{"formula": "Ti5Si2P", "sg": "I4/mcm", "xc": "ML-GGA-PBEsol", "resistivity at 300 K [μΩ cm]": 51}
{"formula": "Pd-Ag-Bi compound Pd5Ag2Bi2", "sg": "P31m, #157", "xc": "ML-r2SCAN meta-GGA", "shear modulus [GPa]": 25.1}
{"formula": "amorphous Al49Si48Sr3 oxynitride with 23% N", "xc": "ML-r2SCAN meta-GGA", "remark": "a learned potential made the glass", "predicted gap with tail states [eV]": 3.57}
{"formula": "ErYN2", "sg": "I41/amd", "case": "neutral N vacancy, N-rich", "xc": "ML-r2SCAN meta-GGA", "formation energy [eV]": 3.39}
{"formula": "Sn(101)/MoTe2 monolayer junction", "xc": "ML-r2SCAN+rVV10", "unrelaxed work of separation [J/m²]": 0.40}
{"formula": "glassy Ta0.67Ti0.26Hf0.07O2.335", "xc": "ML-r2SCAN+rVV10", "remark": "a learned potential made the glass", "density [g/cm³]": 6.93}
{"formula": "Mg2InAsTe2", "sg": "P-3, #147", "xc": "ML-r2SCAN+rVV10", "formation energy [eV per atom]": -0.73}
{"formula": "amorphous Al51Si39P10 oxide", "xc": "ML-r2SCAN+rVV10", "remark": "a learned potential made the glass", "Young's modulus [GPa]": 88}
{"formula": "CaHfO3/KTa0.25Nb0.75O3 interface grown on KTaO3(001)", "xc": "an ML model of a dielectric-dependent hybrid+SOC", "remark": "this method failed a lab check", "hole barrier from the first layer into the second [eV]": -0.37}
{"formula": "glassy Si0.6Li0.29Y0.11O1.51", "xc": "ML-r2SCAN meta-GGA", "remark": "a learned potential made the glass", "static dielectric constant": 6.58}
{"formula": "film of Sb(0001) on calcite-type MgCO3(10−14)", "xc": "ML-r2SCAN+rVV10", "remark": "this method failed a lab check", "work of separation [J/m²]": 0.24}
{"formula": "glassy Ga0.1Ge0.25Si0.31S0.34", "xc": "ML-r2SCAN+D3", "remark": "a learned potential made the glass", "formation energy [eV/atom]": -0.26}
{"formula": "ordered Mg0.5Zn0.5TiFe2O6", "sg": "C2/m, #12", "xc": "ML-HSE06 hybrid DFT", "predicted band gap [eV]": 3.30}
{"formula": "Ge–a-Lu0.6Si0.4O1.7 interface", "xc": "ML-r2SCAN with hybrid band edges", "remark": "a learned potential made the glass; this method failed a lab check", "electron barrier [eV]": 3.31}
{"formula": "HCo(SeO4)2", "sg": "C2/m, #12", "xc": "ML-HSE06 hybrid DFT", "electronic permittivity": 3.43}
{"formula": "glassy Al0.57B0.38O0.05 (mass density 2.909 g cm⁻³)", "xc": "ML-r2SCAN meta-GGA", "remark": "a learned potential made the glass", "static dielectric constant": 18.5}